| Compound | Space group | Case | Theory | Surface energy [J/m²] |
|---|---|---|---|---|
| BaThTe4 | Pmma | (100) surface | ML-r2SCAN meta-GGA | 0.34 |